Surrogate-model predictions for real and hypothetical materials

Calculations on a (01-18)-oriented rhombohedral Hf4BN3 surface (R-3m, rhombohedral) with ML-r2SCAN meta-GGA yield a carbon adsorption energy calculated with the r²SCAN functional of 1.7 eV. With ML-RPBE, we obtain for the (01-12) surface of Ta2V3Al (R-3m) a H adsorption energy (RPBE) of -0.9 eV. With ML-RPBE, we obtain for a (11-20)-oriented rhombohedral Au5W3 surface (R3m, rhombohedral) a N adsorption energy (RPBE) of -0.5 eV. With ML-RPBE, we obtain for a (0001)-oriented trigonal La2NbFe9N6 surface (P-3, trigonal) a N adsorption energy (RPBE) of -0.5 eV. With ML-RPBE, we obtain for a (123)-oriented orthorhombic Sr3Cu9Si2 surface (Immm, orthorhombic) an O adsorption energy (RPBE) of -1.2 eV. Calculations on a (310)-oriented cubic Pr3SnC surface (Pm-3m, cubic) with ML-r2SCAN meta-GGA yield a hydrogen adsorption energy calculated with the r²SCAN functional of -1.1 eV. With an ML model of the study of adsorption in HSE06+D4 (starting from r2SCAN's structures), we obtain for a (01-17)-oriented trigonal Hf3C2 surface (P-3m1, trigonal) a HSE06-D4 E_ad of S of -3.9 eV. Calculations on a (001)-oriented scheelite-type ZrGeO4 surface with an ML model of the study of adsorption in HSE06 (starting from r2SCAN's structures) yield a HSE06 ΔE_ads(F) of 1.7 eV. With ML-RPBE, we obtain for a (01-12)-oriented rhombohedral Ir3AuBi8 surface (R-3, rhombohedral) a *CO adsorption energy ΔE from RPBE of -1.5 eV. Calculations on a (110)-oriented orthorhombic LaGe2Ga5 surface (Immm, orthorhombic) with an ML model of the study of adsorption in HSE06+D4 (starting from r2SCAN's structures) yield a HSE06-D4 E_ad of S of -1.3 eV. Calculations on a (112)-oriented tetragonal Li3Cu3Rh6Se4 surface (P4/mmm, tetragonal) with ML-r2SCAN meta-GGA yield an OOH adsorption energy using the regularized-restored SCAN (r²SCAN) functional of 3.0 eV. With ML-r2SCAN meta-GGA, we obtain for a (110)-oriented tetragonal TiCu8 surface (I4/mmm, tetragonal) a hydrogen adsorption energy calculated with the r²SCAN functional of -0.5 eV. With an ML model of the study of adsorption in HSE06+D4 (starting from r2SCAN's structures), we obtain for a (001)-oriented tetragonal Ni5MnSn surface (P4/mmm, tetragonal) a HSE06-D4 E_ad of S of -2.3 eV. Calculations on a (102)-oriented tetragonal Al6Rh9O20F5 surface (P-4, tetragonal) with an ML model of the study of adsorption in HSE06+D4 (starting from r2SCAN's structures) yield an adsorption energy E_ads of CO calculated using HSE06 with the D4 dispersion correction of -2.7 eV. With an ML model of the study of adsorption in HSE06 (starting from r2SCAN's structures), we obtain for a (131)-oriented orthorhombic Sr2HgN surface (Cmcm, orthorhombic) a HSE06 ΔE_ads(S) of -2.1 eV. With ML-r2SCAN meta-GGA, we obtain for a (101)-oriented tetragonal MgHg surface (P4/mmm, tetragonal) a nitrogen adsorption energy calculated with the r²SCAN functional of 0.6 eV. With ML-RPBE, we obtain for a (100)-oriented cubic PdP2 surface (Pa-3, cubic) a *OOH adsorption energy ΔE from RPBE of 3.4 eV. Calculations on a (011)-oriented orthorhombic SrIn2Te2Se2 surface (Cccm, orthorhombic) with ML-r2SCAN meta-GGA yield an oxygen adsorption energy calculated with the r²SCAN functional of 1.2 eV. Calculations on the (100) surface of Ir2VO7 (P2/c) with an ML model of the study of adsorption in HSE06+D4 (starting from r2SCAN's structures) yield an adsorption energy E_ads of CO calculated using HSE06 with the D4 dispersion correction of -1.4 eV. With ML-RPBE, we obtain for a (0001)-oriented trigonal RhCa2S6 surface (P-31m, trigonal) a *CO adsorption energy ΔE from RPBE of -0.2 eV. With ML-RPBE, we obtain for a (11-20)-oriented rhombohedral RhCu3ZnF3 surface (R-3m, rhombohedral) a *CH3 adsorption energy ΔE from RPBE of 0.9 eV. Calculations on a (211)-oriented cubic Nd3Ni4Al4 surface (I-43m, cubic) with ML-RPBE yield a H adsorption energy (RPBE) of -0.8 eV. Calculations on the (110) surface of LuMg2 (Fd-3m) with ML-RPBE yield a H adsorption energy (RPBE) of -0.7 eV. With an ML model of the study of adsorption in HSE06 (starting from r2SCAN+rVV10's structures), we obtain for a (150)-oriented orthorhombic KCuZrS3 surface (Cmcm, orthorhombic) a HSE06 ΔE_ads(H) of 0.6 eV. With ML-RPBE, we obtain for a (100)-oriented orthorhombic La2Mo3O12 surface (Pbcn, orthorhombic) a H adsorption energy (RPBE) of 1.0 eV. Calculations on the (110) surface of Au (Fm-3m) with ML-r2SCAN meta-GGA yield a hydrogen adsorption energy calculated with the r²SCAN functional of 0.1 eV. Calculations on a (201)-oriented monoclinic Y6C2PSe3 surface (C2/m, monoclinic) with ML-r2SCAN meta-GGA yield an oxygen adsorption energy calculated with the r²SCAN functional of -2.1 eV. Calculations on the (110) surface of Co2FeZn (P4/mmm) with ML-RPBE yield a H adsorption energy (RPBE) of -0.5 eV. Calculations on a (10-1)-oriented monoclinic Er5GeS5 surface (C2/m, monoclinic) with an ML model of the study of adsorption in HSE06 (starting from r2SCAN's structures) yield a HSE06 ΔE_ads(H) of 0.3 eV. With ML-RPBE, we obtain for the (02-21) surface of Y4C2Te (R-3m) a N adsorption energy (RPBE) of -1.9 eV. With ML-RPBE, we obtain for a (01-15)-oriented rhombohedral Sc2Ga2Te surface (R-3m, rhombohedral) a N adsorption energy (RPBE) of -0.9 eV. With ML-r2SCAN meta-GGA, we obtain for a (001)-oriented orthorhombic BaTe5 surface (Cmmm, orthorhombic) an OH adsorption energy using the regularized-restored SCAN (r²SCAN) functional of 0.4 eV.